Estimated by a model fitted to DFT

formula; symmetry; case; method; remark; result
CuAu-I ordered InGaAs2; P-4m2; Sn on the In site beside Fe substituting for Ga, an ordered alloy; ML-HSE06; shallow levels aren't counted; transition level below conduction band (+1/0) 0.52 eV
wurtzite GaN; -; extra, interstitial chlorine atom beside substitutional tin on the gallium sublattice; ML-predicted HSE06; -; binding energy of the +1 complex -0.02 eV